At the ML-r2SCAN meta-GGA level, a (011) slab of Hf6RhAl (space group Amm2) shows a surface energy γ of 1.95 J/m2.
At the ML-r2SCAN+rVV10 level, a (301) slab of MgV4Rh5 (space group P4/mmm) shows a surface energy γ of 2.53 J/m2.
According to ML-r2SCAN meta-GGA, Ru3PdZn2 (space group P4/mmm) has a bulk modulus of 216 GPa.
According to ML-r2SCAN meta-GGA, the Ni(Os) alloy at 550 K has a Gibbs energy of GB segregation of -0.15 eV.
At the ML-DFT (PBEsol) level, Mn2RhN (space group R-3m) shows an estimated VBM–CBM gap of 0.00 eV.
According to ML-r2SCAN+rVV10, a (010) slab of Ti8Zn4As2Pd2Au5 (space group Cm) has a surface energy γ of 1.80 J/m2.
At the ML-r2SCAN meta-GGA level, Sc4Pt7Zn6 (space group Im-3m) shows an estimated VBM–CBM gap of 0.00 eV.
According to ML-r2SCAN meta-GGA, ZnO(000-1) covered by OsO2 has an interface energy E_int of 0.99 J/m2.
At the ML-r2SCAN meta-GGA level, HfRh3Al2 (space group C2/m) shows an estimated VBM–CBM gap of 0.00 eV.
At the ML-r2SCAN meta-GGA level, MnAu6Al2 (space group C2/m) shows a bulk modulus of 133 GPa.
At the ML-r2SCAN meta-GGA level, 3C-SiC(001) covered by Y5Si3 shows an interface energy E_int of 1.66 J/m2.
According to ML-r2SCAN meta-GGA, Mg2CdV2O8 (space group R-3m) has an estimated VBM–CBM gap of 3.56 eV.
According to ML-rev-vdW-DF2, La4Zr5Si2O4 (space group R-3m) has a ΔHf of -1.82 eV/atom.
At the ML-HSE06 + SOC level, the InAs0.875Sb0.125/AlAs0.1875Sb0.8125 heterojunction on InP(001) (remark: this method failed a lab check) shows a band offset CBM(AlAs0.1875Sb0.8125) − CBM(InAs0.875Sb0.125) of 1.05 eV.
At the ML-r2SCAN+U and HSE06 level, Zr8Fe7BiF56 (space group Pna2_1) shows a static dielectric constant ε0 of 8.9.
According to ML-r2SCAN meta-GGA, a (100) slab of Pt2RhGa (space group P4/mmm) has a work function Φ of 4.77 eV.
At the ML-HSE06 hybrid DFT level, a fluorine atom occupying an oxygen lattice site in CaZrV2O8 (space group I-4m2) (remark: further charges may be stable) shows a (0/+1) CTL above the VBM of 2.97 eV.
At the ML-r2SCAN+rVV10 level, P63/mmc RhTe(10-10) on Pnma YF3(010) (remark: this method failed a lab check) shows a work of separation W_sep of 0.29 J/m2.
At the ML-r2SCAN meta-GGA level, the interchange of one In atom and one Ag atom in LaAgZnIn (space group F-43m) (charge: 0) shows a formation energy of a pair of neighbouring anti-site defects of 0.32 eV.
According to ML-HSE06 + SOC, the GaAs0.5625Sb0.4375/Al0.875Ga0.125As0.625Sb0.375 heterojunction on GaAs(001) (remark: this method failed a lab check) has a band offset VBM(GaAs0.5625Sb0.4375) − VBM(Al0.875Ga0.125As0.625Sb0.375) of 0.44 eV.
At the ML-r2SCAN meta-GGA level, YbSiF7 (space group P2_1) shows an isotropic average of the lattice thermal conductivity tensor at 300 K without isotopic disorder (phonon Boltzmann equation, r2SCAN meta-GGA) of 2.12 W/(m K).
At the ML-r2SCAN+rVV10 level, C20H23N3O6S2 (space group P1) shows an electron effective mass of 9.8 m_0.
At the ML-r2SCAN+U level, a (100) slab of InFeO3 (space group Pca2_1) (from the bulk band edges) shows an ionization potential of 6.57 eV.
According to ML-r2SCAN+U, Ca3ZnMnO6 (space group R-3c) has a bulk modulus of 135 GPa.